Machine-learning estimates, not calculations

Nb at a site normally held by Hf as a nearest neighbour of one Zr atom in place of a host Hf atom in monoclinic HfO2 was studied in estimated HSE06 (remark: shallow levels aren't counted), where its +1/0 level relative to the VBM equals 3.75 eV.
C_int^+2 in germanium was studied in surrogate r2SCAN, where its migration barrier equals 0.65 eV.
Within ML-predicted r2SCAN, Zn_int [0] in ZrO2 (tetragonal) is found to have a migration barrier of 1.36 eV.
Within ML-estimated r2SCAN, Y migration by the vacancy mechanism in C (Fd-3m) (diamond-cubic, on C's site, paired with a vacancy of C, charge 0) is found to have a long-range migration barrier of 9.69 eV.
Substitutional Al on the Si site adjacent to interstitial Ni in 4H-SiC was studied in surrogate HSE06 (remark: shallow levels aren't counted), where its ε(0/-1) − E_V equals 1.7 eV.
Within ML-estimated HSE06, the first-neighbour pair formed by the N-on-O substitution and interstitial F in rutile SnO2 is found to have an association energy for N_O(+4) + F_i(+1) → N_O–F_i(+5) of 1.71 eV.
Within ML-predicted HSE06, the nearest-neighbour configuration of Sc on the Al sublattice and Zn on the Al sublattice in θ-Al2O3 (remark: shallow levels aren't counted) is found to have a thermodynamic 0/-1 level above the valence band of 1.02 eV.
Potassium on the gallium site beside boron on the gallium site in zinc-blende GaP was studied in ML-predicted HSE06, where its E_B (neutral) equals 0.76 eV.
Within ML-HSE06, Te on N's site next to Te on N's site in β-Si3N4 (P63/m) (remark: shallow levels aren't counted) is found to have a position of the 0/-2 level above the VBM of 5.12 eV.
Within ML-estimated HSE06, S on the O site beside an I_O substitution in bixbyite In2O3 (remark: shallow levels aren't counted) is found to have a +7/+5 ionization level above the VBM of 0.37 eV.
Be on La's site next to Fe on La's site in rhombohedral LaAlO3 (R-3c) was studied in ML-estimated HSE06, where its reaction energy gain for Be_La(-1) + Fe_La(0) → Be_La–Fe_La(-1) equals 0.32 eV.
Mg occupying one La site and the Se-on-O substitution side by side in hexagonal La2O3 (P-3m1) was studied in ML-predicted HSE06, where its binding energy of the complex formed via Mg_La(-1) + Se_O(0) → Mg_La–Se_O(-1) equals 0.83 eV.
Within estimated HSE06, the I_O-Sn_Si pair in α-quartz SiO2 is found to have a binding energy of the pair in charge state 0 of 1.93 eV.
Substitutional Nb on the In sublattice diffusing with a In vacancy, q = -2 in zinc-blende InP was studied in estimated HSE06, where its migration barrier equals 1.86 eV.
Within surrogate HSE06, the complex formed by a substitutional vanadium dopant and a substitutional Te dopant in diamond cubic silicon (Fd-3m, No. 227) is found to have a binding energy (positive if they attract) (Te_Si(0) + vanadium_Si(0) → Te_Si–vanadium_Si(0)) of 1.45 eV.
Within estimated HSE06, As substituting for Ga as a nearest neighbour of an empty Ga lattice site in zinc-blende GaAs (remark: shallow levels aren't counted) is found to have a E(0/-1) − E_VBM of 0.38 eV.
Within ML-estimated HSE06, the Mg-on-Al substitution and one Al atom in an interstitial position on neighbouring sites in wurtzite AlN (remark: shallow levels aren't counted) is found to have a +2/0 ionization level above the VBM of 4.45 eV.
Within surrogate r2SCAN, W on Ga moving with a neighbouring V_Ga with charge -2 in wurtzite GaN is found to have an activation energy for migration of 2.76 eV.
Within estimated r2SCAN, Br in interstitial configuration [+1] in LiTaO3 (rhombohedral) is found to have a migration barrier of 1 eV.
One Al atom in place of a host Hf atom as a nearest neighbour of a single Zr vacancy in Hf0.5Zr0.5O2 in hafnia's polar orthorhombic form, with Hf and Zr in alternate (001) planes was studied in ML-HSE06, where its defect-pair binding energy for Al_Hf(0) + v_Zr(0) → Al_Hf–v_Zr(0) equals 1.06 eV.
Ge on Sn's site next to N on O's site in litharge-type SnO was studied in estimated HSE06, where its binding energy for Ge_Sn(0) + N_O(-1) + h⁺ → Ge_Sn–N_O(0) equals 0.21 eV.
Within ML-estimated HSE06, one Ti atom in place of a host W atom next to Fe at an interstitial site in 2H-WS2 (P63/mmc) is found to have a neutral binding energy of 2.84 eV.
Within ML-HSE06, the nearest-neighbour configuration of the Fe-on-Ga substitution and Mo at a site normally held by Ga in monoclinic Ga2O3 is found to have a binding energy (positive if they attract) (Fe_Ga(-1) + Mo_Ga(0) → Fe_Ga–Mo_Ga(-1)) of 0.05 eV.
Hf on Zn's site next to a vacancy of O in wurtzite ZnO was studied in ML-HSE06, where its complex binding energy for total charge +4 equals -1.88 eV.